Estimates from a network trained on simulations for materials that may not exist:

ML-r2SCAN run on MgGeON (Pmc21) finished: estimated derivative of the band gap with respect to ln V = -3.03 eV
ML-r2SCAN+U run on RbPbZrF7 (Cmcm) finished: estimated derivative of the band gap with respect to ln V = 0.79 eV
ML-r2SCAN run on Zn2Al2SnAs4Se (I-4m2) finished: estimated derivative of the band gap with respect to ln V = -5.21 eV
ML-r2SCAN run on BaSeO4 (P21/c) finished: estimated derivative of the band gap with respect to ln V = -2.40 eV